| formula | symmetry | system | theory | remark | result |
|---|---|---|---|---|---|
| monoclinic BiVO4(11-1) on top of zinc-blende AlSb(100) | - | - | ML-r2SCAN+rVV10 | this method failed a lab check | work of separation 1.23 J/m² |
| 1L PbI2/VN(100) interface | - | - | ML-r2SCAN+rVV10 | - | unrelaxed work of separation 0.29 J/m² |
| 6H-SiC(000-1) covered by PdSb | - | - | ML-r2SCAN | - | interface energy 1.39 J/m² |
| LiUO3 | R3c | (01-12) surface | ML-r2SCAN | - | surface energy 0.92 J/m2 |